Estimates, from a fitted model

For each compound: ML-estimated band gap energy [eV]; ML-estimated room-temperature thermal conductivity [W/(m K)]
La2.94Ce0.06InGe0.5O7 = 4.66 1.75
Co1.9Cu0.1O3 = 1.30 10.6
SrSiAg4Se5 = 1.67 0.237
Cs2SnI3.35Cl2.65 (Fm-3m) = 1.94 0.460
V2YbSbO8 = 2.24 3.39
Sr3As2H4O10 = 5.08 1.71
LaCl3O9 = 7.14 1.78
K2SbVO6 = 2.96 2.24
ZnCu2Si0.69Ge0.31Se4 = 1.80 1.85
ZnGeN1.97O0.03 (Pna21) = 3.11 25.9
Cd2AlTe5Bi = 1.07 0.491
HgCr2S3.6O0.4 = 1.38 1.97
CAsON2S2Cl5 = 3.19 1.17
Hf0.96Nb0.04Se2 = 1.09 4.77
K0.4Tl1.6GeTe3 = 0.58 0.364
As2.7Au0.3O2F5 = 3.03 1.29